Surrogate-model predictions

estimated r2SCAN+rVV10 gives orthorhombic Nb3B4(101)/orthorhombic scandium aluminate (100) (remark: this method failed a lab check: work of separation) an interface separation energy of 2.22 J m⁻².

estimated r2SCAN+rVV10 predicts that Fm-3m Mg2Si(110) on I-42d AgInSe2(101) has an interface separation energy of 1.07 J m⁻².